Compound & Theory & Remark & Ideal work of separation (W_sep) [J m-2] \\
\hline
I41/amd Sn(101) on Fm-3m Ag(110), fit 2 & ML-r²SCAN+rVV10 & this method failed a lab check & 1.67 \\
ZrC (100) [Fm-3m]/BaTiO3 (010) [Amm2] & ML-r²SCAN+rVV10 & this method failed a lab check & 0.97 \\
BaMg2P2 (0001) [P-3m1]/GaTe (20-1) [C2/m] & ML-r²SCAN+rVV10 & this method failed a lab check & 0.31 \\
V2AlC (0001) [P63/mmc]/ZrO2 (001) [P42/nmc] & ML-r²SCAN+rVV10 & this method failed a lab check & 2.88 \\